| compound | space group | case | method | remark | result |
|---|---|---|---|---|---|
| (10-10)-oriented Zr₅Pb₃C surface | P6₃/mcm | - | ML-DFT-r2SCAN | - | COOH adsorption energy (r2SCAN) -2.32 eV |
| NaZnSiAgTe4 | I-4 | (102) surface, from the bulk band edges | ML-DFT-HSE06 | - | VBM depth below vacuum 5.58 eV |
| (100)-oriented BeHfAs₂ surface | Pna2₁ | - | ML-DFT-r2SCAN | - | γ_surf 0.72 J m-2 |
| Sr3Lu3Ge2SbO14 | P321 | - | ML-DFT-r2SCAN | - | optical dielectric constant calculated with r2SCAN 3.42 |
| Sr₃P₂H₆ | I-43d | - | ML-r2SCAN+rVV10 | - | CBM effective mass 0.81 m₀ |
| Na3La2US6 | P-1 | - | ML-DFT-r2SCAN | - | effective mass of a hole (m*h) 14.5 m₀ |
| YTi₂O₄ | Cmcm | - | ML-DFT-r2SCAN | - | intrinsic resistivity at 300 K 77 micro-ohm cm |
| BaCuSeF | P4/nmm | I incorporated on the Se sublattice (I_Se), in the growth that favours it most | ML-r2SCAN with HSE06 band edges | further charges may be stable | formation energy with the Fermi level at midgap 2.07 eV |